These calculated values have been blurred a little, so none is exact.

Approximate HSE | a vacant Cd site adjacent to an Ag dopant on a Cd site (VCd–AgCd) in zincblende CdTe (F-43m) (remark: Ag_Cd–v_Cd can rearrange into a lower defect) | pair binding energy (EF at midgap, positive = bound) | about -0.40 eV
For the unrelaxed work of separation of largely disordered Sc3W on amorphous ZrO2 (remark: a learned potential made the glass), approximate r²SCAN yields about 5.34 J m⁻².
Property: metastable E(+1/0) - E_VBM; system: H in an interstitial position adjacent to a Ge dopant on an Y site (H_i–Ge_Y) in cubic Y2O3 (Ia-3); approximate r²SCAN value: about 2.0 eV.
Modelling the Mo(Se) alloy at 750 K with approximate r²SCAN, one finds that the ΔE_seg (deepest site) is about -1.86 eV.
At the approximate r²SCAN level, the E(impurity at interface) − E(impurity in bulk Si) for magnesium occupying germanium or silicon sites at the interface of silicon grown on (001)-oriented Si0.75Ge0.25 (0.83×10¹⁴ cm⁻²) (remark: the alloy is an ordered stand-in) is about -0.22 eV.
Method: approximate HSE; property: E_CBM - E(0/-1); structure: C in an interstitial position adjacent to substitutional P (C_i–P_Si) in c-Si; value: 0.5 eV.
This section concerns I-43d Cu15Si4(100) on I4/mmm TaNi2(001), whose work of separation in approximate r²SCAN+rVV10 is 3.71 J m⁻².
The short answer is that the approximate r²SCAN E(dopant in Al0.5Ga0.5As) − E(dopant in GaAs) for substitutional Cd on the Al or Ga site at the Al0.5Ga0.5As/GaAs(001) heterointerface (1.56×10¹⁴ cm⁻²) is -0.1 eV.
With approximate HSE, the migration energy in the (0 0 1) plane for Ni migration by the vacancy mechanism in ZnO (P63mc, wurtzite, on Zn's site, paired with a vacancy of Zn, charge -2, unpaired electrons: 2) is about 0.73 eV.
What does approximate r²SCAN+rVV10 with HSE06 band edges give for the conduction band discontinuity ΔEc (positive if higher in SrS2) of I4/mcm SrS2(112) on R-3 Ba2BiSbO6(11-20)? about 0.9 eV.
With the approximate r²SCAN functional, the ΔE_seg (In0.5Al0.5As bulk → interface) for Bi in place of As or P at the interface of In0.5Al0.5As on InP(001) (0.72×10¹⁴ per cm²) works out to about -0.1 eV.
If you need the pair binding energy (Fermi level at the host's own trapped hole's level, positive = bound) for Sc on Hf's site next to Ta on Hf's site in HfO2 (Pca21) (remark: the host may rearrange around Sc_Hf(+1)), approximate HSE gives -0.49 eV.
The table lists the approximate r²SCAN barrier to long-range migration in three dimensions for S migration by the vacancy mechanism in Si (Fd-3m, diamond-cubic, on Si's site, paired with a vacancy of Si, charge +1, unpaired electrons: 1) (remark: The lowest form's or the saddle's largest moves, in the smaller cell and then in HSE06, add up to over 0.8 Å, so HSE06's value is less sure) as 1.76 eV.
Q: What is the approximate r²SCAN (VASP, relaxed) energy of segregation from the bulk for As_Si at the a-Ti0.50Si0.50/Si contact (plane 4, site 1, 4 Si neighbours, wide sample 5)? A: about -0.4 eV.
